BeTe (110) deposited on Li₃P (0001) / ML-r2SCAN+rVV10 with HSE06 band edges / valence offset (film less substrate) -0.91 eV
P-3m1 SrMg2Bi2(0001) on R-3m GeSb2Te4(0001) / ML-r2SCAN+rVV10 with HSE06 band edges / valence offset (film less substrate) 0.85 eV
NiFe₂O₄ (010) [spinel (110)] deposited on Zn₂SnO₄ (001) [spinel (100)] / ML-r2SCAN+rVV10 with HSE06 band edges / valence offset (film less substrate) 0.59 eV
ZnTe (110) deposited on GaAs (100), lattice match 2 / ML-r2SCAN+rVV10 with HSE06 band edges / valence offset (film less substrate) -0.15 eV
hexagonal CdS (10-10) deposited on GaP (110) / ML-r2SCAN+rVV10 with HSE06 band edges / valence offset (film less substrate) -0.86 eV
CsCuO (010) deposited on YF₃ (101) / ML-r2SCAN+rVV10 with HSE06 band edges / valence offset (film less substrate) 6.32 eV
YNbO₄ (22-1) deposited on HfSiO₄ (100) / ML-r2SCAN+rVV10 with HSE06 band edges / valence offset (film less substrate) 0.45 eV
BeO (10-10) deposited on ZnGa₂O₄ (100) / ML-r2SCAN+rVV10 with HSE06 band edges / valence offset (film less substrate) 0.67 eV
P63/mmc GaS(0001) on Pnma Na2S5(011) / ML-r2SCAN+rVV10 with HSE06 band edges / valence offset (film less substrate) -0.79 eV
R-3m RbDyO2(10-11) on R-3m SrZrN2(10-14) / ML-r2SCAN+rVV10 with HSE06 band edges (remark: 4f levels left out) / valence offset (film less substrate) -2.97 eV
Mg₂Sn (111) deposited on YF₃ (010) / ML-r2SCAN+rVV10 with HSE06 band edges / valence offset (film less substrate) 7.04 eV
AlGaN₂ (100) [wurtzite (11-20)] deposited on PbO (100) / ML-r2SCAN+rVV10 with HSE06 band edges / valence offset (film less substrate) -0.24 eV